Approximate values: calculated results with some random noise added.

The CBO (GeBi2Te4 − phosphorene) that approximate r2SCAN+rVV10 with HSE06 band edges assigns to GeBi2Te4 on phosphorene is -0.69 eV.
The approximate r2SCAN+rVV10 with HSE06 band edges data give the CBO (WTeS − In2Se3-oct) for a WTeS/In2Se3-oct van der Waals heterostructure as 0.6 eV.
In approximate r2SCAN+rVV10 with HSE06 band edges, the CBO (GeI2 − PdS2) associated with a GeI2/PdS2 van der Waals heterostructure is 0.03 eV.
The CBO (CaI2 − SnSe2) that approximate r2SCAN+rVV10 with HSE06 band edges assigns to a CaI2/SnSe2 van der Waals heterostructure is 2.8 eV.
